Neural-network predictions for real and hypothetical materials (not first-principles results):

We ran ML-r2SCAN meta-GGA on lutetium tungsten nitride (LuWN₃) (P2₁/m) and found that its ionic dielectric constant is 10.9.